# Values estimated by a neural network for known or invented materials (not first-principles results)

We ran ML-r2SCAN on Re₂SiW₄Au (#176) and found that its estimated electronic band gap is 0.0 eV.

We ran ML-r²SCAN+rVV10 on NaLiY2C4N8 (Pbcn) and found that its E_f is -0.9 eV atom⁻¹.